# Surrogate-model predictions for real and hypothetical materials (not first-principles results)

Task: estimate the ML-r²SCAN+rVV10 with HSE06 band edges result for a film of Sr(0001) on TbVO4(100) (remark: this method failed a lab check; 4f levels left out).
Answer: n-SBH 0.3 eV

Q: What does ML-r²SCAN+rVV10 give for a two-layer CuTe2I slab (remark: this method failed a lab check)?
A: The work of separation is 0.30 J m⁻².